These calculated values have been blurred a little, so none is exact.

We report the approximate DFT (r2SCAN) solute–vacancy binding energy E_b (E_b > 0 for attraction) for diffusion of tungsten-site cobalt via tungsten vacancies in W as 0.14 eV.
Checked the approximate DFT (r2SCAN) solute–vacancy binding energy E_b (E_b > 0 for attraction) for diffusion of iridium-site copper via iridium vacancies in Ir and got -0.1 eV.
For a system consisting of Zn migration by the vacancy mechanism in Ta (Im-3m, bcc, on Ta's site, paired with a vacancy of Ta), the approximate DFT (r2SCAN) solute–vacancy binding energy E_b (E_b > 0 for attraction) is about 0.4 eV.
The short answer is that the approximate DFT (r2SCAN) solute–vacancy binding energy E_b (E_b > 0 for attraction) for diffusion of nickel-site titanium via nickel vacancies in Ni is 0.04 eV.
For reference, the approximate DFT (r2SCAN) solute–vacancy binding energy E_b (E_b > 0 for attraction) for diffusion of ruthenium-site tin via ruthenium vacancies in Ru is 0.69 eV.
At the approximate DFT (r2SCAN) level, the solute–vacancy binding energy E_b (E_b > 0 for attraction) for diffusion of iridium-site cobalt via iridium vacancies in Ir is -0.1 eV.
Evaluating the solute–vacancy binding energy E_b (E_b > 0 for attraction) for diffusion of copper-site silver via copper vacancies in Cu with approximate DFT (r2SCAN) gives 0.18 eV.
What does approximate DFT (r2SCAN) give for the solute–vacancy binding energy E_b (E_b > 0 for attraction) of diffusion of copper-site titanium via copper vacancies in Cu? about 0.11 eV.
